{"compound": "monoclinic Cu2Te2S", "space_group": "C2/m", "method": "ML-r2SCAN+rVV10", "shear elastic modulus [GPa]": 14.9}
{"compound": "monoclinic ZrLuO3F", "space_group": "Pc", "method": "ML-r2SCAN", "shear elastic modulus [GPa]": 79}